formula, symmetry, case, method, remark, charge-state transition level (+/0) referenced to the VBM [eV]
Sb2Te3, R-3m, F substituting for Te, ML-HSE, further charges may be stable, 0.35
BaP3, C2/m, S on P's site, ML-HSE, further charges may be stable, 0.84
NbCuS3, Pnma, H at an interstitial site, ML-r²SCAN with HSE06 band edges, further charges may be stable, 0.91
chalcopyrite SnMgP2, -, missing Sn atom, ML-r²SCAN+rVV10 with HSE06 band edges, further charges may be stable, 0.51
ordered Mg0.2Cd0.8S, I-4, Ra substituting for Cd, ML-r²SCAN+rVV10 with HSE06 band edges, further charges may be stable, 0.21
HgCaSi2P4, I-4, native Si interstitial, ML-HSE, further charges may be stable, 1.23
TaLi5O5, C2/c, F substituting for O, ML-r²SCAN with HSE06 band edges, further charges may be stable, 4.71
BaTe4O16P2, I-42m, missing O atom, ML-HSE, further charges may be stable, 2.22
Sc2S3, Fddd, Zr substituting for Sc, ML-HSE, further charges may be stable, 1.94
InZnSbTe, R3m, Zr substituting for In, ML-r²SCAN+rVV10 with HSE06 band edges, further charges may be stable, 0.74
ordered Ba0.5Sr0.5ZnOSe, P3m1, La substituting for Ba, ML-DD-RSH-CAM, further charges may be stable, 3.97
Sn2Zr3S8, C2/m, Sn-on-S antisite, ML-DD-RSH-CAM, further charges may be stable, 0.96